All values below are estimates from a machine-learned model of what the named method would give, not calculations or measurements. Some random noise has been added.

Modelling an interstitial Ru atom located at the Ge(001)/Ag boundary (remark: an idealized interface) with ML-r2SCAN, one finds that the interface segregation energy (lowest-energy interface site minus semiconductor bulk site) is -1.8 eV.
Density functional theory with ML-r2SCAN puts the segregation energy (minimum dopant energy over interface sites minus its energy within the semiconductor) for B on the Ge sublattice at the boundary between Ge(110) and a film of CaGe (CrB type) (remark: an idealized interface) at 0.1 eV.
The solute segregation energy (energy with the dopant at its preferred interface site less that with it in the semiconductor) obtained with ML-r2SCAN for the Te-on-Ge substitution at the buried interface of In-covered Ge(111) (remark: an idealized interface) is -1.6 eV.
Entry for the Zr interstitial placed at the amorphous Y0.8Ta0.2O1.7-on-SiGe3(001) interface (remark: an idealized interface; a learned potential made the glass): ML-r2SCAN segregation energy (negative when the best interface site is more stable than a site inside the semiconductor) = -5.60 eV.
System: WGe2 on Si(001) with interstitial Au at the interface (remark: an idealized interface); functional: ML-r2SCAN; segregation energy per dopant atom: -2.01 eV.
In ML-r2SCAN, the interface segregation energy (lowest-energy interface site minus semiconductor bulk site) associated with C substituting for Ge at the buried interface of Al (fcc)-covered Ge(001) (remark: an idealized interface) is -1.8 eV.
ML-r2SCAN puts the bulk-to-interface segregation energy for a single As atom replacing Ge sitting between the Al film and the Ge(001) surface (remark: an idealized interface) at -0.92 eV.
The ML-r2SCAN number for the interfacial segregation energy of a substitutional Ga atom at the buried interface of GdSi2-covered Si(110) (remark: an idealized interface) is -0.9 eV.
For reference, the ML-r2SCAN interface segregation energy (referenced to the dopant inside the semiconductor, negative if the best interface site attracts it) for the Al_Si substitutional defect at an interface site in the ScP/Si(001) stack (remark: an idealized interface) is -1.71 eV.
The ML-r2SCAN functional places the segregation energy per atom (most stable interface position minus a position inside the semiconductor) for substitutional In at the interface between Cu (fcc) and Si(001) (remark: an idealized interface) at -1.14 eV.
Property: interfacial segregation energy (energy at the preferred interface site, taking the semiconductor interior as zero); system: the vanadium interstitial at the interface of EuSi2 on Si(001) (remark: an idealized interface); ML-r2SCAN value: -3.1 eV.
The entry for one Au atom in an interstitial position sitting between the Yb3Si5 film and the SiGe(001) surface (remark: an idealized interface) records the ML-r2SCAN solute segregation energy (energy with the dopant at its preferred interface site less that with it in the semiconductor) as -3.4 eV.
The ML-r2SCAN functional places the segregation energy per atom (most stable interface position minus a position inside the semiconductor) for one Ni atom in an interstitial position at the interface of Si(001) with an overlayer of ScGa2 (remark: an idealized interface) at -1.71 eV.
As for a single Ti interstitial at the interface of PdSi on Ge(111) (remark: an idealized interface), the segregation energy (final minus initial energy as the dopant leaves the semiconductor interior for the best interface site) with ML-r2SCAN comes out at about -2.6 eV.
This section concerns C at an interstitial site at the junction of Ta and SiGe(110) (remark: an idealized interface), whose segregation energy (minimum dopant energy over interface sites minus its energy within the semiconductor) in ML-r2SCAN is -3.0 eV.
Applied to substitutional In in the interfacial region of TaC/Si(001) (remark: an idealized interface), ML-r2SCAN gives the segregation energy per dopant atom as -1.3 eV.
In this work, the bulk-to-interface segregation energy for substitutional As on the Si site placed at the NbNi3 (relaxed from COD 1522733)-on-Si(111) interface (remark: an idealized interface) at the ML-r2SCAN level is about -0.77 eV.
For Er2Pt on Si(001) with one Mo atom in an interstitial position at the interface (remark: an idealized interface), the ML-r2SCAN segregation energy (dopant energy at the best interface site minus that inside the semiconductor) is -1.96 eV.
